All values below are estimates from a machine-learned model of what the named method would give, not calculations or measurements. Some random noise has been added.

The table lists the ML-predicted HSE06 binding energy (neutral pair relative to its separate neutral parts, positive if bound) for the nearest-neighbour pair of the Mn interstitial and one Ni atom in place of a host Si atom in SiGe, ordered as zinc blende (the real alloy is random) as 2.2 eV.
Modelling the Ca_Ge substitutional defect and one Hf atom in place of a host Ge atom on neighbouring sites in SiGe, ordered as zinc blende (the real alloy is random) with ML-predicted HSE06, one finds that the pair binding strength (energy by which the neutral pair lies below its separate neutral constituents) is 0.86 eV.
ML-predicted r2SCAN | an interface holding Cl at an areal density of 6.1 nm^-2 between Pd(111) and α-cristobalite-type SiO2(101) (remark: not checked against measurements) | separation energy per unit area (after relaxation, impurity kept on the side that minimizes the energy) | 0.1 J/m²
Next is interstitial Ni at the interface between Ni3Si (Cu3Au type) and Ge(110) (remark: an idealized interface), where ML-predicted r2SCAN puts the dopant segregation energy (best interface site relative to the semiconductor interior, negative if the interface is preferred) at -1.49 eV.
Note that the ML-predicted r2SCAN segregation energy (best interface site versus semiconductor bulk, negative values favour pile-up) for the Te-on-Ge substitution placed at the In (body-centred tetragonal)-on-Ge(111) interface (remark: an idealized interface) is -1.72 eV.
Here the binding energy (cost of moving the two defects far apart, all species neutral) for the 1NN complex of the Co_Al substitutional defect with Al at an interstitial site in AlAs (F-43m) is given by ML-predicted HSE06 as 1.6 eV.
Next is substitutional Te at the boundary between Si(110) and a film of EuSi2 (ThSi2 type) (remark: an idealized interface), where ML-predicted r2SCAN puts the best-site segregation energy at about -2.83 eV.
The ML-predicted r2SCAN+rVV10 prediction for the work of adhesion (energy per area to part the interface into relaxed surfaces, leaving the impurity where the energy is lower) of Nb(110) on BaO-ended BaTiO3(001) (cubic perovskite structure) with 9.5 atoms of N per square nanometre between them (remark: this method failed a lab check: a work of adhesion's change between two substrates) is 1.27 J/m².
In ML-predicted r2SCAN, the interface segregation energy (lowest-energy interface site minus semiconductor bulk site) associated with the Ru interstitial at the HfN/SiGe(110) interface (remark: an idealized interface) is about -2.0 eV.
ML-predicted HSE06 predicts the pair binding energy (energy of the isolated neutral defects minus that of the neutral pair) for the first-neighbour pair formed by H on the Sb sublattice and La at a site normally held by Ga in zinc-blende GaSb to be 2.7 eV.
The ML-predicted HSE06 functional places the neutral-pair binding energy for one Nb atom in place of a host Mo atom next to a single Mo interstitial in bulk 2H-MoS2 at 1.09 eV.
The entry for interstitial N at the boundary between Si(001) and a film of YGe (remark: an idealized interface) records the ML-predicted r2SCAN segregation energy per dopant atom as -2.6 eV.
Density functional theory with ML-predicted HSE06 puts the pairing energy (isolated neutral defects minus neutral pair, positive if bound) for the C_i defect and the F-on-O substitution on neighbouring sites in bixbyite In2O3 at 0.3 eV.
Result for the Na_i defect held at a monovacancy with four In substituted in its first shell in Si (Fd-3m), ML-predicted HSE06 level, sequential binding energy (energy with which the preformed neutral cluster holds one further neutral interstitial): 1.1 eV.
